Estimated by a model fitted to DFT

{"formula": "wurtzite gallium(III) nitride", "sg": "P63mc, hexagonal", "case": "Sn_Ga–Co_i complex", "xc": "estimated DFT-HSE06", "binding energy of the complex (Sn_Ga⁺ + Co_i²⁺ → (Sn_Ga–Co_i)³⁺, positive if bound) [eV]": -1.19}
{"formula": "sphalerite zinc telluride", "case": "Sn_Zn–Vac_Te complex", "xc": "ML-DFT-HSE06", "binding energy of the complex (E_F = E_v + E_g/2, positive if bound) [eV]": 0.9}
{"formula": "ordered crystalline indium gallium zinc oxide", "sg": "P2/m, monoclinic", "case": "interstitial vanadium diffusion, doubly positive", "xc": "ML-DFT-r2SCAN", "migration barrier [eV]": 1.12}
{"formula": "diamond cubic elemental silicon", "sg": "Fd-3m, cubic", "case": "Be_i–Cr_i complex", "xc": "ML-predicted DFT-HSE06", "binding energy of the complex (Be_i⁰ + Cr_i⁺ → (Be_i–Cr_i)⁺, positive if bound) [eV]": 0.85}